Estimated by a model fitted to DFT

1. C2/m Nb2Se(100) on Fm-3m Pd(100): ML-predicted r²SCAN+rVV10 W_sep 3.2 J/m^2